ML estimates for materials that may not exist (not first-principles results):

ML-DFT (r2SCAN) run on Tm2In3Ga9Ru5 (Cmmm) finished: rms Fermi velocity = 3.56 ×10⁵ m/s
ML-DFT (r2SCAN) run on CaGa8Ni5Pd9 (P-3m1) finished: rms Fermi velocity = 4.87 ×10⁵ m/s
ML-DFT (r2SCAN) run on Co3Mg3MnIr2 (P-62m) finished: rms Fermi velocity = 4.10 ×10⁵ m/s
ML-r2SCAN+U run on Ca3Fe2MnO9 (Pmm2) finished: rms Fermi velocity = 3.16 ×10⁵ m/s
ML-DFT (r2SCAN) run on MgPd2Ga (I4/mmm) finished: rms Fermi velocity = 9.7 ×10⁵ m/s
ML-DFT (r2SCAN) run on TeNi5Sb3 (Cmcm) finished: rms Fermi velocity = 3.83 ×10⁵ m/s
ML-DFT (r2SCAN) run on Mg2In4Cu18Si2Rh3 (Cm) finished: rms Fermi velocity = 5.52 ×10⁵ m/s
ML-DFT (r2SCAN) run on ScMg6Zr (P4/mmm) finished: rms Fermi velocity = 4.40 ×10⁵ m/s
ML-DFT (r2SCAN) run on Sc2IrPd3Sn4 (P-4m2) finished: rms Fermi velocity = 4.74 ×10⁵ m/s
ML-DFT (r2SCAN) run on Mo3Cu (Pm-3n) finished: rms Fermi velocity = 4.19 ×10⁵ m/s
ML-DFT (r2SCAN) run on YScCu2Al2 (P-3m1) finished: rms Fermi velocity = 5.17 ×10⁵ m/s
ML-DFT (r2SCAN) run on Ag3GaMg6 (P-3m1) finished: rms Fermi velocity = 10.2 ×10⁵ m/s
ML-r2SCAN+rVV10 run on Ba3Ag12BiSe4O9 (P63/m) finished: rms Fermi velocity = 2.25 ×10⁵ m/s
ML-DFT (r2SCAN) run on SrMn6As4 (P-6m2) finished: rms Fermi velocity = 2.41 ×10⁵ m/s
ML-DFT (r2SCAN) run on CoNbGa4Mo2 (P-4m2) finished: rms Fermi velocity = 3.15 ×10⁵ m/s
ML-DFT (r2SCAN) run on BaMg2TlGe (I4mm) finished: rms Fermi velocity = 7.05 ×10⁵ m/s